Estimates, from a fitted model

Columns: ML-estimated band gap E_g [eV]; ML-estimated enthalpy of formation ΔH_f [eV per atom]; ML-estimated mean atomic volume [Å³]
Zn0.08Cd0.92SnSb2 | 0.14, -0.05, 33.6
TaEuFe₂O₆ | 1.90, -2.59, 11.65
NSe₂ | 2.07, 0.46, 22.8
DyAlP4O13 | 7.83, -2.91, 13.06
Cs₂Mg₀.₃Hg₅.₇S₇ | 1.65, -0.57, 27.5
TlTe₀.₅₅Se₀.₃₅In₀.₀₁₅Ga₀.₀₈₅ | 0.61, -0.32, 31.0
Rb3TbCl6 [Fm-3m] | 6.44, -2.42, 35.2
KV3S2O12 | 1.85, -2.11, 12.85
In₀.₇Ga₀.₁As₀.₃P₀.₉ | 1.12, -0.25, 23.0
NbCa₂O₃N | 2.35, -2.73, 13.43
NaSmGeS4 | 3.03, -1.41, 23.7
Cs₁.₈HfMo₃O₁₂Rb₀.₂ | 3.47, -2.41, 18.74
Ce₀.₈₆Sm₀.₁₄O₁.₉ | 3.17, -3.81, 13.56
CdLu₂Te₄ | 1.14, -1.20, 32.9
Cd₀.₄Ni₀.₆I₂ | 2.25, -0.45, 32.0
LiGa(SiSe3)2 | 2.88, -0.79, 24.2